{"compound": "orthorhombic CsLi3InGa3Te8", "space_group": "Cmmm", "method": "ML-r2SCAN+rVV10 and r2SCAN", "highest polar longitudinal frequency [cm-1]": 334}
{"compound": "tetragonal TeOBr4", "space_group": "I4", "method": "ML-r2SCAN and r2SCAN+rVV10", "highest polar longitudinal frequency [cm-1]": 689}
{"compound": "monoclinic lanthanum manganese oxide (LaMnO4)", "space_group": "P2_1/c", "method": "ML-r2SCAN+U and HSE06", "highest polar longitudinal frequency [cm-1]": 905}
{"compound": "orthorhombic lithium copper fluoride (Li2Cu3F8)", "space_group": "C222_1", "method": "ML-r2SCAN+U and HSE06", "highest polar longitudinal frequency [cm-1]": 638}